Values estimated by a neural network (not calculations):

formula; symmetry; method; remark; highest-frequency Γ mode without LO–TO splitting [cm⁻¹]
Hf₅Mg₂₄O₃₈TeZn; Cmmm; ML-r2SCANh; without LO-TO splitting; 747
Se₄WZn₂; I4̄2m; ML-r2SCAN+rVV10; without LO-TO splitting; 273
silicon(II) oxide; P6̄2m; ML-r2SCAN; without LO-TO splitting; 932
Ba2WO5; Cmc21; ML-r2SCAN; without LO-TO splitting; 899
stannous chlorofluoride; I4/m; ML-r2SCAN; without LO-TO splitting; 352
Lu(CH₃ON)₂(HCO₂)₃; C2; ML-r2SCAN; without LO-TO splitting; 3522
KYSi4GeSe10; Cmmm; ML-r2SCAN+rVV10; without LO-TO splitting; 526
Be₂GeSe₃; Cc; ML-r2SCAN; without LO-TO splitting; 549
ordered Rb₂Sn₀.₅Si₀.₅Te₃; P1; ML-r2SCAN+rVV10; without LO-TO splitting; 348
At₃Na₇O₂; C2/m; ML-r2SCAN; without LO-TO splitting; 420
AsH₃O₆Sb₂; C2; ML-r2SCAN; without LO-TO splitting; 3223
AgAl₂Pd; Fm3̄m; ML-r2SCAN; without LO-TO splitting; 281
nickel(II) chromite; Imm2; ML-r2SCAN; without LO-TO splitting; 676
As₄GaLi₃Zn₃; P4̄3m; ML-r2SCAN+rVV10; without LO-TO splitting; 346
dibarium silicate; Pnma; ML-r2SCAN0; without LO-TO splitting; 967
CuLi₃P₃SnZr₂; P3̄m1; ML-r2SCAN; without LO-TO splitting; 421
RbTe₂Ti; R3̄m; ML-r2SCAN+U; without LO-TO splitting; 213
Cs₃F₇Ge; P4/mbm; ML-r2SCAN; without LO-TO splitting; 620
FeGeS3; C2/c; ML-r2SCAN+U; without LO-TO splitting; 413
TiNi2Sc2O7; R32; ML-r2SCAN; without LO-TO splitting; 697
CuGaO₆SbSr; P2₁/c; ML-r2SCAN; without LO-TO splitting; 746
Hf₂LaO₆Sr; Imm2; ML-r2SCAN; without LO-TO splitting; 715
AuCuO₆Pt₂; Cmmm; ML-r2SCAN+U; without LO-TO splitting; 710
Cu₃Ga₂Na₃S₃Se₃; C2; ML-r2SCAN; without LO-TO splitting; 328
NaY2S3; P63/mmc; ML-r2SCAN+rVV10; without LO-TO splitting; 310
F₃KOSn; Ama2; ML-r2SCANh; without LO-TO splitting; 748
BaInS₄Y; P2₁/c; ML-r2SCAN; without LO-TO splitting; 363
Ca₂O₈Si₂Th; P1̄; ML-r2SCAN+rVV10; without LO-TO splitting; 999
K₂SrTe₄U; P2/m; ML-r2SCAN+rVV10; without LO-TO splitting; 163
As2Te2O9; Fdd2; ML-r2SCAN; without LO-TO splitting; 906
PSbSe₄; P4/mmm; ML-r2SCAN+rVV10; without LO-TO splitting; 387
PdSnY; P6̄2m; ML-r2SCAN; without LO-TO splitting; 188